Output of a DFT surrogate for known or invented materials (not calculations)

Dy$_{2}$Y$_{2}$Sc$_{2}$Si$_{3}$O$_{2}$ (I4/mmm)
functional: ML-DFT (r2SCAN)
Poisson coefficient: 0.23

Ru$_{2}$O$_{5}$ (C2/c), T = 300 K
functional: ML-DFT (r2SCAN)
median velocity of the phonons responsible for heat conduction: 3.6 km/s

LuO(NO3) (Pcca)
functional: ML-r2SCAN+rVV10
13 component of the elastic stiffness tensor in Voigt notation: 50 GPa

MoNF3 (P-1)
functional: ML-r2SCAN+rVV10
12 component of the elastic stiffness tensor in Voigt notation: 12 GPa

Y6MgGe5 (Cmmm)
functional: ML-DFT (r2SCAN)
figure of merit ρλ along the optimal transport axis: 37 ×10⁻¹⁶ Ω m²

ZnSn$_{3}$O$_{7}$ (R$\bar{3}$)
functional: ML-r2SCAN+U
vibrational Helmholtz free energy at 600 K: -42 meV per atom

ordered BaTe$_{0.5}$S$_{0.5}$ (I$\bar{4}$2d)
functional: ML-DFT (r2SCAN)
vibrational Helmholtz free energy at 1000 K: -525 meV per atom

Mg(0001)/HfSi(210) (FeB type)
functional: ML-r2SCAN+rVV10
remark: this method failed a lab check
contact angle: 0 deg